Machine-learning estimates, not calculations

- monoclinic HfO2 [P21/c], Lu on Hf's site next to Sn on Hf's site: ML-predicted HSE06 (remark: shallow levels aren't counted) ε(0/-1) above the valence band maximum 0.58 eV